Estimates from a network trained on simulations

- V6Cr5Si (space group Immm): ML-r²SCAN ΔE<sub>f</sub> -0.1 eV atom⁻¹